Properties predicted by machine learning for possibly hypothetical materials (not first-principles results).

Crystal; Space group; Case; Theory; Remark; Result
MgSiNi4Rh2; P4/mmm; neutral Si vacancy (VSi); ML-r²SCAN; -; change in total supercell magnetisation on introducing a vacancy 1.767 Bohr magnetons
Mg4ZnO5; I4; -; ML-r²SCAN; -; highest infrared-active longitudinal optical mode frequency 693 cm^-1
Sr2ZnTeO6; Cc; T/K = 300; ML-r²SCAN; -; median heat-carrier MFP 7.0 nm
Cs3Mg2CdF9; P-3m1; -; ML-r²SCAN + SOC; -; band gap Eg including spin-orbit coupling (r2SCAN) 6.16 eV
TiCo4Ir3; P4/mmm; -; ML-r²SCAN; -; interband imaginary permittivity ε″ at 0.75 eV 63
Nb8Ir35Os5C8; P-6; -; ML-r²SCAN; -; Fermi-level spin polarization magnitude 1.8 %
KMgCo(CN)6; P-1; -; ML-r²SCAN shifted to the HSE06 gap; -; estimated onset energy in excess of the band gap Eg 0.081 eV
Cu2CoP; P21/m; -; ML-r²SCAN; -; CIELAB lightness 76.8
Ti7SbSe5; Cmcm; -; ML-r²SCAN+rVV10; -; E 139 GPa
HoMn6Ge6; P42/mcm; -; ML-r²SCAN; 4f moments left out; current spin polarization 14 %
ZnSiGeO4; P31; -; ML-r²SCAN+U shifted to the HSE06 gap; -; refractive index at 589 nm 1.83
ZnIn2Te2Se2; C2; -; ML-r²SCAN+rVV10; -; estimated smallest direct gap including spin–orbit coupling (SOC) 1.04 eV